## a-Sc0.6Al0.4O1.5 gate dielectric on Ge
ML-r²SCAN with hybrid band edges results
remark: a learned potential made the glass; this method failed a lab check
conduction band offset E_c(Sc0.6Al0.4O1.5) − E_c(Ge): 2.9 eV

## amorphous La0.8Y0.2O1.5 on GaAs
ML-r²SCAN with hybrid band edges, after melting in r²SCAN results
remark: this method failed a lab check
conduction band offset E_c(La0.8Y0.2O1.5) − E_c(GaAs): 1.9 eV

## a-Lu2O3 gate dielectric on InGaAs2
ML-r²SCAN with hybrid band edges results
remark: a learned potential made the glass; this method failed a lab check
conduction band offset E_c(Lu2O3) − E_c(InGaAs2): 2.5 eV

## a-Al0.7Pr0.3O1.5 gate dielectric on 4H-SiC
ML-r²SCAN with hybrid band edges results
remark: a learned potential made the glass; this method failed a lab check; 4f levels left out
conduction band offset E_c(Al0.7Pr0.3O1.5) − E_c(4H-SiC): 0.9 eV

## amorphous Ga0.7Nb0.3S1.8 on monolayer WSe2
ML-r²SCAN with hybrid band edges results
remark: a learned potential made the glass; this method failed a lab check
conduction band offset E_c(Ga0.7Nb0.3S1.8) − E_c(WSe2): 0.4 eV

## a-Tb0.5Sc0.5O0.91N0.39 gate dielectric on 4H-SiC
ML-r²SCAN with hybrid band edges results
remark: a learned potential made the glass; this method failed a lab check; 4f levels left out
conduction band offset E_c(Tb0.5Sc0.5O0.91N0.39) − E_c(4H-SiC): -0.1 eV

## a-Tm2O3 gate dielectric on ML WSe2
ML-r²SCAN with hybrid band edges results
remark: a learned potential made the glass; this method failed a lab check; 4f levels left out
conduction band offset E_c(Tm2O3) − E_c(WSe2): 2.5 eV

## a-Nb0.6Y0.4O1.8P0.2 gate dielectric on 4H-SiC
ML-r²SCAN with hybrid band edges results
remark: a learned potential made the glass; this method failed a lab check
conduction band offset E_c(Nb0.6Y0.4O1.8P0.2) − E_c(4H-SiC): -0.2 eV

## amorphous Ta0.5Y0.5O1.45N0.36 on Si
ML-r²SCAN with hybrid band edges results
remark: a learned potential made the glass; this method failed a lab check
conduction band offset E_c(Ta0.5Y0.5O1.45N0.36) − E_c(Si): 0.9 eV

## a-Mg0.5Si0.5O0.91N0.39 gate dielectric on GaN
ML-r²SCAN with hybrid band edges results
remark: a learned potential made the glass; this method failed a lab check
conduction band offset E_c(Mg0.5Si0.5O0.91N0.39) − E_c(GaN): 2.3 eV

## a-Hf0.5Sc0.5O1.5N0.17 gate dielectric on 4H-SiC
ML-r²SCAN with hybrid band edges results
remark: a learned potential made the glass; this method failed a lab check
conduction band offset E_c(Hf0.5Sc0.5O1.5N0.17) − E_c(4H-SiC): 0.5 eV

## a-BLaO3 gate dielectric on ML MoS2
ML-r²SCAN with hybrid band edges results
remark: a learned potential made the glass; this method failed a lab check
conduction band offset E_c(BLaO3) − E_c(MoS2): 3.7 eV

## amorphous Al0.7Ta0.3O1.8 on Ga2AsSb
ML-r²SCAN with hybrid band edges results
remark: a learned potential made the glass; this method failed a lab check
conduction band offset E_c(Al0.7Ta0.3O1.8) − E_c(Ga2AsSb): 2.3 eV

## a-Ga0.8Sn0.2O1.6 gate dielectric on 4H-SiC
ML-r²SCAN with hybrid band edges results
remark: a learned potential made the glass; this method failed a lab check
conduction band offset E_c(Ga0.8Sn0.2O1.6) − E_c(4H-SiC): -1.5 eV

## a-Zr0.9Sn0.1O2 gate dielectric on 4H-SiC
ML-r²SCAN with hybrid band edges results
remark: a learned potential made the glass; this method failed a lab check
conduction band offset E_c(Zr0.9Sn0.1O2) − E_c(4H-SiC): 0.1 eV

## a-ScErO3 gate dielectric on Si
ML-r²SCAN with hybrid band edges results
remark: a learned potential made the glass; this method failed a lab check; 4f levels left out
conduction band offset E_c(ScErO3) − E_c(Si): 1.7 eV